ML estimates for known or invented materials (not simulated directly).

formula & theory & remark & formation energy [eV/atom] \\
\hline
amorphous Hf56Al28Ti16 oxide & ML-r²SCAN+rVV10 & a learned potential made the glass & -3.53 \\
melt-quenched amorphous 70.9Al$_2$O$_3$·29.1MgO & ML-r²SCAN+rVV10 & a learned potential made the glass & -3.19 \\
melt-quenched amorphous 35.1La$_2$O$_3$·43.2SiO$_2$·21.6ZrO$_2$ & ML-r²SCAN+rVV10 & a learned potential made the glass & -3.55 \\
a-Zr$_{73}$W$_9$B$_{18}$ & ML-r²SCAN & a learned potential made the glass & -0.03 \\
melt-quenched amorphous 96.9ZrO$_2$·3.1P$_2$O$_5$ & ML-r²SCAN+rVV10 & a learned potential made the glass & -3.60 \\
amorphous Sn80Si15Zn5 oxide & ML-r²SCAN+rVV10 & a learned potential made the glass & -1.88 \\
melt-quenched amorphous 37.9In$_2$O$_3$·44.1ZnO·17.9SnO$_2$ & ML-r²SCAN+rVV10 & a learned potential made the glass & -1.71 \\
amorphous Si61La29Al10 oxynitride with 80% N & ML-r²SCAN+rVV10 & a learned potential made the glass & -1.71 \\
melt-quenched amorphous Si$_{84}$B$_7$C$_9$ (density 2.314 g/cm³) & ML-r²SCAN+rVV10 & a learned potential made the glass & 0.31 \\
melt-quenched amorphous 82CaO·18SiO$_2$ & ML-r²SCAN+rVV10 & a learned potential made the glass & -3.17 \\
melt-quenched amorphous Ga$_{27}$As$_{23}$Te$_{28}$Se$_{22}$ & ML-r²SCAN+rVV10 & a learned potential made the glass & -0.25 \\
melt-quenched amorphous 79.4SiO$_2$·14.8BaO·2.6P$_2$O$_5$·3.2Al$_2$O$_3$ & ML-r²SCAN+rVV10 & a learned potential made the glass & -3.02 \\
melt-quenched amorphous Ta$_{0.89}$Nb$_{0.11}$O$_{1.048}$N$_{0.968}$ & ML-r²SCAN+rVV10 & a learned potential made the glass & -2.16 \\
amorphous Fe48Hf30Mg22 oxynitride with 18% N & ML-r²SCAN+rVV10 & a learned potential made the glass & -2.47 \\
melt-quenched amorphous Ge$_{19}$Si$_{19}$Te$_{27}$Se$_{35}$ & ML-r²SCAN+rVV10 & a learned potential made the glass & -0.15 \\
melt-quenched amorphous 56.2Nb$_2$O$_5$·43.8SiO$_2$ & ML-r²SCAN+rVV10 & a learned potential made the glass & -2.86 \\